At the ML-r²SCAN level, InHgYS$_{4}$ (space group Imma) shows an electron effective mass m* of 0.154 m_e.

At the ML-HSE06+SOC level, the interface of InSb$_{0.25}$As$_{0.75}$ with MgTe on a (001) InAs substrate (remark: this method failed a lab check) shows a ΔE$_{c}$ (second layer relative to the first layer) of 1.71 eV.